Br₄Gd₃O₄Sc (Amm2, No. 38) | ML-r2SCAN+rVV10 | conduction-band density-of-states effective mass 13 m₀
C11H15F3O7 (P-1) | ML-r2SCAN+rVV10 shifted to the HSE06 gap | direct-transition absorption coefficient α(589 nm) 0 per μm